Calculated results with some random noise added

{"compound": "monoclinic ZrO2", "space_group": "P21/c", "system": "Sr on Zr's site next to a vacancy of O", "method": "approximate HSE06", "(-1/-2) double acceptor level above the valence band [eV]": 4.57}
{"compound": "beta-Ga2O3", "system": "Hf-on-Ga substitution next to a C-on-O substitution", "method": "approximate HSE06", "(+1/-1) transition level above the valence band [eV]": 2.93}
{"compound": "HfO2", "space_group": "Pca21", "system": "Sr on Hf's site next to Ta on Hf's site", "method": "approximate HSE06", "remark": "some electrons of Sr_Hf–Ta_Hf(-5) may be the host's own; Sr_Hf–Ta_Hf(-5) may not be converged; some electrons of Sr_Hf–Ta_Hf(-6) may be the host's own; Sr_Hf–Ta_Hf(-6) may not be converged", "(-5/-6) transition level above the valence band [eV]": 6.22}
{"compound": "Si", "system": "substitutional N next to substitutional Al", "method": "approximate HSE06", "remark": "at or just beyond a band edge in HSE06", "(-1/-2) double acceptor level above the valence band [eV]": 1.04}
{"compound": "Ge", "system": "substitutional Al next to substitutional Al", "method": "approximate HSE06", "(-1/-2) double acceptor level above the valence band [eV]": 0.15}
{"compound": "HfZrO4", "space_group": "#7", "system": "N-on-O substitution next to a Ga-on-Hf substitution, an ordered alloy", "method": "approximate HSE06", "remark": "Ga_Hf–N_O(-4) can rearrange into a lower defect; some electrons of Ga_Hf–N_O(-4) may be the host's own; the host may rearrange around Ga_Hf–N_O(-4)", "(-2/-4) transition level above the valence band [eV]": 5.17}
{"compound": "hexagonal La2O3", "system": "H at an interstitial site next to a Si-on-La substitution", "method": "approximate HSE06", "(+2/0) transition level above the valence band [eV]": 3.26}
{"compound": "AlN", "system": "Li-on-Al substitution", "method": "approximate HSE06", "(-1/-2) double acceptor level above the valence band [eV]": 1.62}
{"compound": "alpha-Al2O3", "space_group": "R-3c", "system": "Si on Al's site next to a vacancy of O", "method": "approximate HSE06", "remark": "Si_Al–v_O can rearrange into a lower defect", "(+3/+2) triple donor level above the valence band [eV]": 3.38}
{"compound": "GaN", "system": "Mn-on-Ga substitution next to a B-on-Ga substitution", "method": "approximate HSE06", "(+2/+1) double donor level above the valence band [eV]": 0.24}
{"compound": "4H-SiC", "system": "O at an interstitial site next to a B-on-C substitution", "method": "approximate HSE06", "(+1/-1) transition level above the valence band [eV]": 1.81}
{"compound": "GaSb", "system": "Sb vacancy next to a Zn-on-Ga substitution", "method": "approximate HSE06", "remark": "the host may rearrange around Zn_Ga–v_Sb(-2)", "(0/-2) transition level above the valence band [eV]": 1.36}
{"compound": "rutile GeO2", "system": "Ga-on-Ge substitution next to an Al-on-Ge substitution", "method": "approximate HSE06", "(0/-1) acceptor level above the valence band [eV]": 0.49}
{"compound": "h-BN", "space_group": "#194", "system": "O-on-N substitution next to antisite N on the B sublattice", "method": "approximate HSE06", "(0/-1) acceptor level above the valence band [eV]": 4.77}
{"compound": "α-quartz SiO2", "space_group": "P3221", "system": "S on O's site next to interstitial O", "method": "approximate HSE06", "(0/-2) transition level above the valence band [eV]": 5.34}
{"compound": "zinc-blende ZnS", "system": "Zn vacancy next to an Ag-on-Zn substitution", "method": "approximate HSE06", "remark": "Ag_Zn–v_Zn can rearrange into a lower defect", "(-1/-2) double acceptor level above the valence band [eV]": 1.14}